tetragonal Sc₃Rh₂Ag (space group P4/mmm) was studied in ML-r2SCAN, where its electronic DOS at the Fermi energy equals 0.487 per eV per atom.

rhombohedral LaMgRh₄Al₂ (space group R3̄m) was studied in ML-r2SCAN, where its transverse acoustic velocity equals 2.55 km s⁻¹.